Bi2MgPdO6 (space group P21/c, #14) by ML-DFT-r2SCAN -> high-frequency dielectric constant 7.60
Tl2GeSe3 (space group P-1, #2) by ML-r2SCAN and r2SCAN+rVV10 -> high-frequency dielectric constant 8.3
AuInS2 (space group R-3m, #166) by ML-DFT-r2SCAN -> ion-clamped dielectric constant (r²SCAN) 6.75
CaMo2O4 (space group Cmcm, #63) by ML-DFT-HSE06 -> high-frequency dielectric constant 5.47
ordered Sn0.75Ge0.25S (space group R3, #146) by ML-r2SCANh -> high-frequency dielectric constant 9.3
TaPO5 (space group C2/c, #15) by ML-DFT-r2SCAN -> ion-clamped dielectric constant (r²SCAN) 3.65
SnGeH2O3 (space group Ima2) by ML-DFT-r2SCAN -> high-frequency dielectric constant 3.42
K5RbCaH8 (space group I4/mmm, #139) by ML-DFT-r2SCAN -> high-frequency dielectric constant 2.58
ordered Sc0.25Al0.75N (space group Cm, #8) by ML-DFT-r2SCAN -> high-frequency dielectric constant 4.78
Tl2W2O7 (space group P-1, #2) by ML-DFT-HSE06 -> high-frequency dielectric constant 4.26
LaRhTeO6 (space group P-31c, #163) by ML-DFT-r2SCAN -> high-frequency dielectric constant 4.55
Li5AlCl8 (space group Cmmm, #65) by ML-DFT-r2SCAN -> high-frequency dielectric constant 2.79